Approximate values: calculated results with some random noise added.

For a nearest-neighbor H_i–N_O pair in β-Ga2O3 (C2/m, monoclinic), the approximate r²SCAN transition level above valence band (+2/0) is 0.43 eV.
What does approximate r²SCAN give for the energy relative to the main interface site (in place of Si, in the third atomic layer of Si) of lead occupying Ge or Si lattice sites at the interface of Si0.5Ge0.5 on (111)-oriented silicon (1.95×10¹⁴/cm²) (remark: the alloy is an ordered stand-in)? 0.0 eV.
Entry for a nearest-neighbor F_i–Sc_Zr pair in monoclinic ZrO2 (P21/c, monoclinic) (remark: Sc_Zr–F_i(0) can rearrange into a lower defect; the host may rearrange around Sc_Zr–F_i(0); Sc_Zr–F_i can rearrange into a lower defect): approximate PBE0 metastable transition level above valence band (0/-1) = 1.7 eV.
For reference, the approximate r²SCAN top of the highest hop in which the guest moves for the Au–vacancy pair moving on the Co sublattice in fluorite-type CoSi2 is about 2.03 eV.
Property: top of the highest hop in which the guest moves; system: the Sc–vacancy pair moving on the Ga sublattice in wurtzite GaN (q = -3); approximate r²SCAN value: about 1.67 eV.
We consider La hopping between interstitial positions in rutile SnO2 (q = +3) (remark: The lowest form's or the saddle's largest moves, in the smaller cell and then in HSE06, add up to over 0.8 Å, so HSE06's value is less sure), for which the approximate HSE06 migration barrier (in all three dimensions) is about 2.23 eV.
As for a nearest-neighbor Si_Ge–Al_Ge pair in diamond-cubic Ge (Fd-3m, cubic), the lowest energy found relative to the nearest pair (charge -1, 5.68 Å apart) with approximate r²SCAN comes out at about -0.14 eV.
The predicted conduction offset (film less substrate) for I-42d SiO2(001) on a P-43m Cu3NbSe4(100) substrate, using approximate r2SCAN+rVV10 with HSE06 band edges, is 1.55 eV.
The segregation energy (from the interior of Si) that approximate r²SCAN assigns to Br as an interstitial at the interface of Si0.75Ge0.25 on Si(001) (0.84×10¹⁴ per cm²) (remark: the alloy is an ordered stand-in) is about -0.01 eV.
What does approximate r2SCAN (VASP, relaxed) give for the segregation energy from the bulk of C for Ge in plane 2 (site 2, with 4 Ge as neighbours) at a contact of amorphous Ti0.50Ge0.50 on Ge, sample 1? about 0.2 eV.
The table lists the approximate r2SCAN+rVV10 with HSE06 band edges electron barrier from the lower sheet into the upper for the Mo0.5W0.5Te2/PtSeTe vdW heterojunction as about 0.24 eV.
Evaluating the segregation energy (from the interior of Ge) for S_Ge at the GaAs/Ge(001) heterointerface (1.55×10¹⁴/cm²) with approximate HSE06 gives -0.8 eV.
Modelling the Zn-on-Al or Zn-on-Ga substitutional defect at the interface of Al0.5Ga0.5As on (001) GaAs (1.56×10¹⁴/cm²) with approximate HSE06, one finds that the energy relative to the main interface site (in place of Ga, in the fourth atomic layer of GaAs) is -0.03 eV.
The entry for Sn migration by the interstitial mechanism in Si2N2O (Cmc21, orthorhombic, charge 0) records the approximate r²SCAN migration barrier (along [0 0 1]) as about 1.14 eV.
Going by approximate r²SCAN, the unrelaxed work of separation for crystalline HfNbN2 on amorphous Al2O3 with 7 O/nm² between them (remark: a learned potential made the glass) should be 4.4 J/m².
Method: approximate r²SCAN; property: transition level above valence band (-1/-2); structure: a nearest-neighbor Li_Zn–Li_Zn pair in monoclinic InGaZnO4 (P2/m, monoclinic, ordered mixed crystal); value: 0.04 eV.
The approximate HSE06 prediction for the metastable transition level below conduction band (+4/+3) of a nearest-neighbor Ti_Al–C_N pair in w-AlN (remark: C_N–Ti_Al(+4) may not be converged) is about 5.49 eV.
